Output of a DFT surrogate for real and hypothetical materials (not calculations)

Within ML-HSE06 with spin–orbit coupling, the interface of In₀.₀₆₂₅Al₀.₀₆₂₅Ga₀.₈₇₅Sb with In₀.₀₆₂₅Al₀.₉₃₇₅As₀.₂₅Sb₀.₇₅, strained to GaAs (001) (remark: this method failed a lab check) is found to have an E_c(In₀.₀₆₂₅Al₀.₉₃₇₅As₀.₂₅Sb₀.₇₅) - E_c(In₀.₀₆₂₅Al₀.₀₆₂₅Ga₀.₈₇₅Sb) of -0.2 eV.
La2Rh2Ga in I-42m was studied in ML-r2SCAN, quasi-harmonic to first order, where its direction-averaged linear expansion coefficient α_L(300 K) computed with the r2SCAN functional equals 12 ×10⁻⁶ K⁻¹.
Within ML-r2SCAN+rVV10, the (010) facet of orthorhombic CoK₅Te₄ in Cmc2₁, no. 36 is found to have an E_vac − E_VBM of 3.2 eV.
Within ML-DFT-r2SCAN, a TaB₂ contact on 6H-SiC(000-1) is found to have an interfacial energy of 1.3 J/m^2.